Estimates from a network trained on simulations for real and hypothetical materials

We ran ML-r2SCAN+rVV10 on non-crystalline B–Nb–O (22 at.% B, 12.9 at.% Nb and 65.2 at.% O) (remark: a learned potential made the glass) and found that its modulus of elasticity in tension is 48.4 GPa.